Neural-network predictions (not calculations).

According to ML-r2SCAN with HSE06's shift, non-crystalline As–P–Te–Se (32 at.% As, 17 at.% P, 11 at.% Te and 40 at.% Se) (remark: a learned potential made the glass; this method failed a lab check) has an estimated optical gap E_opt from Tauc extrapolation of 1.16 eV.

According to ML-r2SCAN with HSE06's shift, amorphous Ba23Si23Te54 (remark: a learned potential made the glass; this method failed a lab check) has an estimated optical gap E_opt from Tauc extrapolation of 1.76 eV.

According to ML-r2SCAN with HSE06's shift, amorphous Ge31As20S49 (remark: a learned potential made the glass; this method failed a lab check) has an estimated optical gap E_opt from Tauc extrapolation of 1.51 eV.

At the ML-r2SCAN with HSE06's shift level, non-crystalline lanthanum aluminum oxide (La0.82Al0.18O1.5) (remark: a learned potential made the glass; this method failed a lab check) shows an estimated optical gap E_opt from Tauc extrapolation of 5.10 eV.

According to ML-r2SCAN with HSE06's shift, non-crystalline Al-Hf-O-N (cation ratio Al:Hf = 53:47, N/(N+O) = 0.5) (remark: a learned potential made the glass; this method failed a lab check) has an estimated optical gap E_opt from Tauc extrapolation of 3.70 eV.

At the ML-r2SCAN with HSE06's shift level, non-crystalline SiLiHfBOx (Si:Li:Hf:B = 44:25:24:7) (remark: a learned potential made the glass; this method failed a lab check) shows an estimated optical gap E_opt from Tauc extrapolation of 6.26 eV.

According to ML-r2SCAN with HSE06's shift, non-crystalline Ge–As–Sb–Se (13 at.% Ge, 27 at.% As, 10 at.% Sb and 50 at.% Se) (remark: a learned potential made the glass; this method failed a lab check) has an estimated optical gap E_opt from Tauc extrapolation of 1.35 eV.

At the ML-r2SCAN with HSE06's shift level, amorphous Si61Ga22Hf17 oxide (remark: a learned potential made the glass; this method failed a lab check) shows an estimated optical gap E_opt from Tauc extrapolation of 5.77 eV.

According to ML-r2SCAN with HSE06's shift, amorphous C59Hf35Ti6 oxide (remark: a learned potential made the glass; this method failed a lab check) has an estimated optical gap E_opt from Tauc extrapolation of 4.62 eV.

According to ML-r2SCAN with HSE06's shift, non-crystalline SiSnBAlOx (Si:Sn:B:Al = 49:34:9:8) (remark: a learned potential made the glass; this method failed a lab check) has an estimated optical gap E_opt from Tauc extrapolation of 4.02 eV.

At the ML-r2SCAN with HSE06's shift level, amorphous Si95Fe5 oxide (remark: a learned potential made the glass; this method failed a lab check) shows an estimated optical gap E_opt from Tauc extrapolation of 6.07 eV.

According to ML-r2SCAN with HSE06's shift, amorphous Si46Mo44La10 oxide (remark: a learned potential made the glass; this method failed a lab check) has an estimated optical gap E_opt from Tauc extrapolation of 4.27 eV.

At the ML-r2SCAN with HSE06's shift level, amorphous Si77Li19Co4 oxide (remark: a learned potential made the glass; this method failed a lab check) shows an estimated optical gap E_opt from Tauc extrapolation of 5.51 eV.

According to ML-r2SCAN with HSE06's shift, non-crystalline Hf-Al-O-N (cation ratio Hf:Al = 64:36, N/(N+O) = 0.05) (remark: a learned potential made the glass; this method failed a lab check) has an estimated optical gap E_opt from Tauc extrapolation of 4.91 eV.

According to ML-r2SCAN with HSE06's shift, non-crystalline Al-Si-O-N (cation ratio Al:Si = 68:32, N/(N+O) = 0.41) (remark: a learned potential made the glass; this method failed a lab check) has an estimated optical gap E_opt from Tauc extrapolation of 4.90 eV.

According to ML-r2SCAN with HSE06's shift, amorphous La60Si34Al6 oxynitride with 21% N (remark: a learned potential made the glass; this method failed a lab check) has an estimated optical gap E_opt from Tauc extrapolation of 4.17 eV.

According to ML-r2SCAN with HSE06's shift, non-crystalline Ga–Ge–Sb–Se (5 at.% Ga, 10 at.% Ge, 9 at.% Sb and 76 at.% Se) (remark: a learned potential made the glass; this method failed a lab check) has an estimated optical gap E_opt from Tauc extrapolation of 1.48 eV.

At the ML-r2SCAN with HSE06's shift level, non-crystalline Hf-Sc-O-N (cation ratio Hf:Sc = 53:47, N/(N+O) = 0.95) (remark: a learned potential made the glass; this method failed a lab check) shows an estimated optical gap E_opt from Tauc extrapolation of 2.82 eV.

According to ML-r2SCAN with HSE06's shift, amorphous In13As13Te74 (remark: a learned potential made the glass; this method failed a lab check) has an estimated optical gap E_opt from Tauc extrapolation of 0.68 eV.

According to ML-r2SCAN with HSE06's shift, amorphous Al53P47 oxide (remark: a learned potential made the glass; this method failed a lab check) has an estimated optical gap E_opt from Tauc extrapolation of 6.99 eV.

According to ML-r2SCAN with HSE06's shift, non-crystalline AlSrOx (Al:Sr = 52:48) (remark: a learned potential made the glass; this method failed a lab check) has an estimated optical gap E_opt from Tauc extrapolation of 4.91 eV.

At the ML-r2SCAN with HSE06's shift level, amorphous Si47La42Al11 oxynitride with 31% N (remark: a learned potential made the glass; this method failed a lab check) shows an estimated optical gap E_opt from Tauc extrapolation of 4.38 eV.

According to ML-r2SCAN with HSE06's shift, non-crystalline Mg–Si–Sb–Te (4 at.% Mg, 22 at.% Si, 5 at.% Sb and 69 at.% Te) (remark: a learned potential made the glass; this method failed a lab check) has an estimated optical gap E_opt from Tauc extrapolation of 1.04 eV.

At the ML-r2SCAN with HSE06's shift level, amorphous Co79Al10Ta6Hf5 oxide (remark: a learned potential made the glass; this method failed a lab check) shows an estimated optical gap E_opt from Tauc extrapolation of 3.90 eV.